Within ML-r²SCAN, WMnCo2 (space group P4/mmm, No. 123) is found to have a predicted band gap of 0.0 eV.